None of the values below was calculated or measured; each is a machine-learned estimate of what the named method would yield. Some random noise has been added.

The value we adopt for the surrogate r2SCAN meta-GGA work of separation (relaxed, with the impurity staying on whichever surface gives the lower energy) of Bi(0001) on GaN(101̄0) (wurtzite structure) with F at 9.1 atoms per nm² trapped beneath the film (remark: not checked against measurements) is 0.6 J m-2.
Evaluating the interfacial work of separation for an interface holding O at an areal density of 5.2 nm^-2 between Ag(111) and TiO₂(110) (rutile structure) (remark: this method failed a lab check: a work of adhesion's change between two substrates) with surrogate r2SCAN+rVV10 gives 1.7 J m-2.
In surrogate r2SCAN meta-GGA, the work of separation (relaxed separated slabs minus the joined interface, per unit area, with the impurity on its preferred side) associated with the Bi(0001)/CoSi₂(110) (fluorite structure) interface with N impurities at 9.2e14 cm⁻² (remark: not checked against measurements) is 0.5 J m-2.
The value we adopt for the surrogate r2SCAN+rVV10 relaxed interfacial work of separation of Bi(0001) bonded to N-terminated TaN(101̄2) (tungsten carbide structure) with 5.8e14 atoms/cm² of F in between (remark: this method has passed no lab check, and failed one on pairs that react) is 0.4 J m-2.
In the surrogate r2SCAN meta-GGA description of an interface holding Cl at 4.9 atoms per nm² between Pd(111) and SiO₂(101) (α-cristobalite structure) (remark: not checked against measurements), the relaxed separation energy per unit area is 0.0 J m-2.
Within the surrogate r2SCAN+rVV10 approximation, the relaxed work of separation (impurity left on the energetically preferred surface) for Au(001)/IrO₂(110) (rutile structure) with B at an areal density of 10.0 nm^-2 between film and substrate (remark: this method has passed no lab check, and failed one on pairs that react) takes the value 2.16 J m-2.
For the relaxed work of separation for the Ag(001)/W₂C(111) (ζ-Fe2N structure) interface after the addition of 1/2 ML of Cl (remark: this method has passed no lab check, and failed one on pairs that react), the surrogate r2SCAN+rVV10 value is 0.9 J m-2.
